Estimates for ideal, clean interfaces

Within ML-estimated r2SCAN+rVV10, a film of cubic ScAl3(110) on orthorhombic Pb2OClF(001) (remark: this method failed a lab check: work of separation) is found to have a work of separation of 1.3 J/m².